Machine-learning estimates, not calculations

compound; method; remark; W_sep [J/m2]
tetragonal Nb3B2(111) with a cubic Pd(111) overlayer; estimated r²SCAN+rVV10; -; 4.9
cubic ScSe(100) with a cubic Ca(100) overlayer; estimated r²SCAN+rVV10; -; 1.1
Cmcm SrSn(001) on C2/c GdNbO4(110); estimated r²SCAN+rVV10; this method failed a lab check: work of separation; 1.4
cubic AuZn(100) with a cubic Cu15Si4(100) overlayer; estimated r²SCAN+rVV10; -; 2.7
cubic TiRu(110) with a hexagonal Pd2Si(11-21) overlayer; estimated r²SCAN+rVV10; -; 3.9
Cmcm ScGe(111) on Fm-3m Xe(100); estimated r²SCAN+rVV10; this method failed a lab check: work of separation; 0.2
P3121 IrGe4(0001) on P6/mmm LaZn5(0001); estimated r²SCAN+rVV10; -; 2.4
Mo(110) on top of GaN(10−10) (wurtzite type); estimated r²SCAN+rVV10; this method failed its lab check; 3.1
Fdd2 Y3Ge5(001) on R-3m CuInO2(01-12); estimated r²SCAN+rVV10; this method failed a lab check: work of separation; 1.2
Fm-3m TbTe(100) on Pnma Nb2C(201); estimated r²SCAN+rVV10; -; 1.9
cubic CeO2(111) with a cubic FeNi3(111) overlayer; estimated r²SCAN+rVV10; this method failed a lab check: work of separation; 2
hexagonal Al5C3N(0001) with a rhombohedral Ca2AsI(0001) overlayer; estimated r²SCAN+rVV10; -; 0.2
orthorhombic W2C(101) with a cubic Co2MnSi(111) overlayer; estimated r²SCAN+rVV10; -; 5
cubic YZn(111) with a cubic ScS(100) overlayer; estimated r²SCAN+rVV10; -; 1.2
tetragonal ZnSb2O6(100) with a tetragonal WB(001) overlayer; estimated r²SCAN+rVV10; this method failed a lab check: work of separation; 2
La(111) on Si-ended W5Si3(110) (W5Si3 structure); estimated r²SCAN+rVV10; this method has passed no lab check, and failed one on pairs that react; 2.7